# Neural-network predictions for real and hypothetical materials

Q: What does ML-r²SCAN+rVV10 with HSE06 band edges give for the Pb(111)/andalusite-structured Al$_2$SiO$_5$(101) interface?
A: The electron barrier is 2.5 eV.

Q: What does ML-r²SCAN+rVV10 with HSE06 band edges give for the TiN(001)/ZrO$_2$(100) (polar orthorhombic hafnia type) interface?
A: The electron barrier is 1.2 eV.

Task: estimate the ML-r²SCAN+rVV10 with HSE06 band edges result for the Cu$_3$Au(111)/wolframite-structured MgWO$_4$(010) interface.
Answer: electron barrier 1.1 eV

Task: estimate the ML-r²SCAN+rVV10 with HSE06 band edges result for the Ni(111)/B-type pentoxide-structured Ta$_2$O$_5$(100) interface.
Answer: electron barrier 0.9 eV

Task: estimate the ML-r²SCAN+rVV10 with HSE06 band edges result for Zn(0001) on SnO2(110) (rutile structure).
Answer: electron barrier -0.4 eV

Q: What does ML-r²SCAN+rVV10 with HSE06 band edges give for the Ag(111)/orthorhombic perovskite-structured NaTaO$_3$(010) interface?
A: The electron barrier is 0.8 eV.

Q: What does ML-r²SCAN+rVV10 with HSE06 band edges give for the Nb(110)/orthorhombic perovskite-structured CaTiO$_3$(100) interface?
A: The electron barrier is 0.0 eV.

Task: estimate the ML-r²SCAN+rVV10 with HSE06 band edges result for the Pt$_3$Sn(111)/rock salt-structured CaO(110) interface.
Answer: electron barrier 2.5 eV

Q: What does ML-r²SCAN+rVV10 with HSE06 band edges give for the AgMg(110)/calcite-structured MgCO$_3$(10$\bar{1}$4) interface?
A: The electron barrier is 1.9 eV.

Q: What does ML-r²SCAN+rVV10 with HSE06 band edges give for the Mo(110)/fluorite-structured CaF$_2$(110) interface?
A: The electron barrier is 3.4 eV.

Task: estimate the ML-r²SCAN+rVV10 with HSE06 band edges result for the Be(0001)/rock salt-structured CaO(110) interface.
Answer: electron barrier 1.8 eV

Q: What does ML-r²SCAN+rVV10 with HSE06 band edges give for Au(111) on TiO2-ended BaTiO3(001) (cubic perovskite structure)?
A: The electron barrier is 0.5 eV.

Q: What does ML-r²SCAN+rVV10 with HSE06 band edges give for La(001) on CaWO4(001) (scheelite structure)?
A: The electron barrier is 0.8 eV.

Task: estimate the ML-r²SCAN+rVV10 with HSE06 band edges result for Pt(001) on KBr(110) (rock salt structure).
Answer: electron barrier 2.7 eV

Task: estimate the ML-r²SCAN+rVV10 with HSE06 band edges result for Tl(0001) on SnO2(101) (rutile structure).
Answer: electron barrier -0.2 eV

Task: estimate the ML-r²SCAN+rVV10 with HSE06 band edges result for the La(001)/B-type pentoxide-structured Ta$_2$O$_5$(110) interface.
Answer: electron barrier 0.6 eV

Task: estimate the ML-r²SCAN+rVV10 with HSE06 band edges result for the Pd(001)/pseudobrookite-structured Ta$_3$N$_5$(110) interface.
Answer: electron barrier 0.8 eV

Task: estimate the ML-r²SCAN+rVV10 with HSE06 band edges result for the Cu(111)/X1 oxyorthosilicate-structured La$_2$SiO$_5$($\bar{1}$01) interface.
Answer: electron barrier 2.8 eV

Q: What does ML-r²SCAN+rVV10 with HSE06 band edges give for the RuAl(110)/wolframite-structured MgWO$_4$(010) interface?
A: The electron barrier is 0.7 eV.

Q: What does ML-r²SCAN+rVV10 with HSE06 band edges give for the Cu$_3$Au(111)/rock salt-structured LiCl(001) interface?
A: The electron barrier is 4.2 eV.

Task: estimate the ML-r²SCAN+rVV10 with HSE06 band edges result for Au(001) on KCl(110) (rock salt structure).
Answer: electron barrier 3.4 eV

Task: estimate the ML-r²SCAN+rVV10 with HSE06 band edges result for Tl(0001) on LiCl(001) (rock salt structure).
Answer: electron barrier 3.3 eV

Task: estimate the ML-r²SCAN+rVV10 with HSE06 band edges result for the W(110)/zircon-structured ZrSiO$_4$(101) interface.
Answer: electron barrier 2.2 eV

Q: What does ML-r²SCAN+rVV10 with HSE06 band edges give for the W(110)/scheelite-structured BaWO$_4$(001) interface?
A: The electron barrier is 1.8 eV.